La<sub>4</sub>ScIn<sub>2</sub>Fe<sub>2</sub>B (No. 71) was studied in ML-r2SCAN+rVV10, where its normalized volume derivative of the magnetic moment, (V/M)(dM/dV) equals 1.19.
Cu<sub>2</sub>Zn<sub>3</sub>O<sub>4</sub> (No. 15) was studied in ML-r2SCAN, where its normalized volume derivative of the magnetic moment, (V/M)(dM/dV) equals 0.12.
HfBaMoRh (F-43m) was studied in ML-r2SCAN, where its normalized volume derivative of the magnetic moment, (V/M)(dM/dV) equals 2.97.
Within ML-r2SCAN, SmCoC<sub>2</sub> (No. 9) (remark: 4f moments left out) is found to have a normalized volume derivative of the magnetic moment, (V/M)(dM/dV) of 5.93.
Ni<sub>2</sub>Be<sub>3</sub>B (No. 166) was studied in ML-r2SCAN, where its normalized volume derivative of the magnetic moment, (V/M)(dM/dV) equals 3.93.
IrRu<sub>3</sub> (No. 194) was studied in ML-r2SCAN, where its normalized volume derivative of the magnetic moment, (V/M)(dM/dV) equals 7.41.
La<sub>2</sub>NiHfS<sub>6</sub> (No. 14) was studied in ML-r2SCAN+U, where its normalized volume derivative of the magnetic moment, (V/M)(dM/dV) equals 0.16.